Estimated by a model fitted to DFT

When the Im-3m Fe(110)/P6_3/mmc Ti2AlC(0001) interface is calculated with ML-r²SCAN+rVV10, the work of separation is 4.75 J m⁻².
When C2/m Ni3Sn4(001) on Pm-3n Mo3Ga(111) is calculated with ML-r²SCAN+rVV10, the work of separation is 3.34 J m⁻².
We ran ML-r²SCAN+rVV10 on the P-62m Pd2Si(11-21)/Pnma PbBr2(001) interface (remark: this method failed a lab check: work of separation) and found that its work of separation is 0.57 J m⁻².
When Ga(010) bonded to FeB-structured ZrSi(210) is calculated with ML-r²SCAN+rVV10 (remark: this method has passed no lab check, and failed one on pairs that react), the work of separation is 2.05 J m⁻².
When the Pnma HfSi(210)/Pm-3m Ni3Si(100) interface is calculated with ML-r²SCAN+rVV10, the work of separation is 4.4 J m⁻².
When the Cmcm ScGe2(010)/P6_3/mcm Zr5Si3(10-10) interface is calculated with ML-r²SCAN+rVV10, the work of separation is 3.88 J m⁻².
We ran ML-r²SCAN+rVV10 on Pa-3 CuS2(110) on Fm-3m GeTe(110) (remark: this method failed a lab check: work of separation) and found that its work of separation is 0.85 J m⁻².
When Fm-3m Ag(111) on C2/c Ta6S(001) is calculated with ML-r²SCAN+rVV10, the work of separation is 2.96 J m⁻².
We ran ML-r²SCAN+rVV10 on the Pnma Ru2Si(001)/R-3m Ba2NF(10-14) interface (remark: this method failed a lab check: work of separation) and found that its work of separation is 2.2 J m⁻².
We ran ML-r²SCAN+rVV10 on Pnma NiSi(001) on Pm-3m TbMg(110) and found that its work of separation is 2.92 J m⁻².
We ran ML-r²SCAN+rVV10 on CuAu(101) bonded to fluorite-structured SrF2(110) (remark: this method failed a lab check: a work of adhesion's change between two substrates) and found that its work of separation is 0.46 J m⁻².
We ran ML-r²SCAN+rVV10 on Pnma Ni2Ge(101) on Fm-3m Co2MnSi(110) and found that its work of separation is 3.65 J m⁻².
We ran ML-r²SCAN+rVV10 on the Fm-3m CaTe(100)/C2/c BiVO4(010) interface and found that its work of separation is 0.64 J m⁻².
When the I4_1/amd YVO4(110)/Pmn2_1 Cu2HgSiS4(110) interface is calculated with ML-r²SCAN+rVV10, the work of separation is 0.53 J m⁻².
We ran ML-r²SCAN+rVV10 on P21/m Bi2In4S9(100) on Fm-3m CaF2(110) and found that its work of separation is 0.37 J m⁻².
We ran ML-r²SCAN+rVV10 on the R-3m PdCoO2(0001)/C2/c Ta2O5(100) interface (remark: this method failed a lab check: work of separation) and found that its work of separation is 2.23 J m⁻².
When the Pnma Ir2Si(001)/Pnma NiGe(001) interface is calculated with ML-r²SCAN+rVV10, the work of separation is 3.32 J m⁻².
When I4/mmm HfH2(101) on Fm-3m YH2(110) is calculated with ML-r²SCAN+rVV10, the work of separation is 1.48 J m⁻².
When the P6_3/mmc Na3As(0001)/F-43m TiPtGe(100) interface is calculated with ML-r²SCAN+rVV10, the work of separation is 1.13 J m⁻².
When the Fd-3m SrPd2(100)/I4/mmm Ba2ZrS4(001) interface is calculated with ML-r²SCAN+rVV10 (remark: this method failed a lab check: work of separation), the work of separation is 1.16 J m⁻².
When the Imm2 Cu2GeTe3(010)/R-3m Ba3Nb2O8(0001) interface is calculated with ML-r²SCAN+rVV10 (remark: this method failed a lab check: work of separation), the work of separation is 0.34 J m⁻².
When P6422 TaSi2(0001) on P4/mmm Ba2Nb5O9(001) is calculated with ML-r²SCAN+rVV10, the work of separation is 1.9 J m⁻².
We ran ML-r²SCAN+rVV10 on R-3c Al2O3(01-12) on Pnma YAlO3(001) and found that its work of separation is 1.81 J m⁻².
We ran ML-r²SCAN+rVV10 on the P-3m1 HfSe2(0001)/Fdd2 Ag2O3(010) interface and found that its work of separation is 0.59 J m⁻².
We ran ML-r²SCAN+rVV10 on the I4/mcm CuAl2(101)/Pnma SrNbO3(100) interface and found that its work of separation is 1.82 J m⁻².
We ran ML-r²SCAN+rVV10 on P42/mmc PtS(100) on Fm-3m Cs2PtCl6(111) and found that its work of separation is 0.67 J m⁻².
When the C2/m CuAl(11-2)/I-42d AgGaTe2(110) interface is calculated with ML-r²SCAN+rVV10 (remark: this method failed a lab check: work of separation), the work of separation is 1.2 J m⁻².
We ran ML-r²SCAN+rVV10 on the Fm-3m HfB12(100)/P4/nmm SnO(001) interface (remark: this method failed a lab check: work of separation) and found that its work of separation is 1.18 J m⁻².
We ran ML-r²SCAN+rVV10 on the P6_3/mmc Ta3AlC2(0001)/Fm-3m NdSe(100) interface and found that its work of separation is 2.12 J m⁻².
We ran ML-r²SCAN+rVV10 on the I4/mmm HfH2(101)/Cmcm Ta3N5(110) interface (remark: this method failed a lab check: work of separation) and found that its work of separation is 2.02 J m⁻².
We ran ML-r²SCAN+rVV10 on Ce(001) bonded to C40-structured VSi2(0001) (remark: this method has passed no lab check, and failed one on pairs that react) and found that its work of separation is 2.97 J m⁻².
When Fm-3m ZrN(100) on Fm-3m Cs2PbCl6(100) is calculated with ML-r²SCAN+rVV10 (remark: this method failed a lab check: work of separation), the work of separation is 0.53 J m⁻².